# Predictions of a model fitted to DFT for possibly hypothetical materials (not calculations)

When orthorhombic dysprosium orthogallate (Pnma) (absolute temperature 300 K) is calculated with ML-r²SCAN, the frequency at 90% cumulative lattice thermal conductivity is 226 cm-1. When tetragonal ScAg4In4 (I4/m) is calculated with ML-r²SCAN, the ρλ along the worst axis is 19.3 ×10⁻¹⁶ Ω m².